All results below come from a machine-learned surrogate that estimates what the named method would give; none is a calculation or measurement. Some random noise has been added.

As for Al substituting for Si at the interface between Ru and Si(110) (remark: an idealized interface), the minimum segregation energy (interface minus semiconductor interior, at the most favourable site) with ML-estimated r2SCAN comes out at -1.43 eV.
In the ML-estimated r2SCAN description of Bi on a host lattice site at the interface of LaCu2 (relaxed from COD 1524225) on Si(111) (remark: an idealized interface), the interfacial dopant segregation energy is about -1.4 eV.
ML-estimated r2SCAN puts the energy of segregation (dopant at the optimal interface site minus dopant in the semiconductor) for the amorphous SnO2/Si(001) heterointerface hosting C substituting for Si (remark: an idealized interface; a learned potential made the glass) at -2.1 eV.
As for the NbCrN/Si(001) interface with P substituting for Si (remark: an idealized interface), the bulk-to-interface transfer energy (dopant energy at the best interface site minus that in the semiconductor) with ML-estimated r2SCAN comes out at -1.21 eV.
ML-estimated r2SCAN | one F atom in an interstitial position in the interfacial region of Ir/Si(111) (remark: an idealized interface) | best-site segregation energy (interface minus semiconductor interior) | -1.34 eV
Method: ML-estimated r2SCAN; property: bulk-to-interface segregation energy; structure: Si at a site normally held by Ge at the interface that Ge(110) forms with Ca2In (remark: an idealized interface); value: about -0.18 eV.
For the B-on-Si substitution at the plane of contact between amorphous HfTiO4 and Si(001) (remark: an idealized interface; a learned potential made the glass), we find the ML-estimated r2SCAN solute segregation energy (energy with the dopant at its preferred interface site less that with it in the semiconductor) to be about -0.02 eV.
At the ML-estimated r2SCAN level, the bulk-to-interface segregation energy for the C-on-Si substitution at the buried interface of Ti2Ga3-covered Si(001) (remark: an idealized interface) is about -0.9 eV.
